ML-r2SCAN predicts that ZrRu₇O₁₆ [Immm] has a second-order elastic constant C44 of 90.8 GPa.